{"formula": "V(110)/CaSnO3(001)", "xc": "ML-r²SCAN+rVV10 with HSE06 band edges", "electron barrier [eV]": 0.08}
{"formula": "Ti7Bi", "sg": "I4/mmm", "xc": "ML-r2SCAN", "plasma frequency [eV]": 2.10}
{"formula": "BTi4Se8", "sg": "F-43m", "xc": "ML-HSE06", "estimated band gap [eV]": 0.29}
{"formula": "Bi8AuSc7(BO3)16", "sg": "P-1", "xc": "ML-r2SCAN", "hole mass [m_e]": 3.9}